ML-DFT (r2SCAN) gives a dilute Co solute in Rh [Fm-3m] a ΔH_sol (elemental solute reference) of 0.16 eV.